AgAl3 (Cmcm) | ML-r²SCAN | Drude plasma energy ħΩ_p 8.2 eV
MgRhIr (P-62m) | ML-r²SCAN | Drude plasma frequency calculated with r2SCAN 4.2 eV